crystal, method, remark, interfacial work of separation [J m⁻²]
hexagonal WSe2(0001) on hexagonal GaN(11-20), ML-r2SCAN+rVV10, this method failed a lab check, 0.4